Estimates for ideal, clean interfaces

According to surrogate r2SCAN+rVV10, orthorhombic SnS(100) covered by 3C-Ag(100) (remark: this method failed a lab check: work of separation) has an ideal work of separation (W_sep) of 0.88 J m⁻².

According to surrogate r2SCAN+rVV10, matlockite-type NdOCl(001) covered by orthorhombic ZrSi(010) (remark: this method failed a lab check: work of separation) has an ideal work of separation (W_sep) of 0.28 J m⁻².

According to surrogate r2SCAN+rVV10, P4/nmm InBi(001) on Pnma Ir2Si(100) has an ideal work of separation (W_sep) of 2.55 J m⁻².

At the surrogate r2SCAN+rVV10 level, cubic SnF3(111) covered by tetragonal Pt2Si(112) (remark: this method failed a lab check: work of separation) shows an ideal work of separation (W_sep) of 0.7 J m⁻².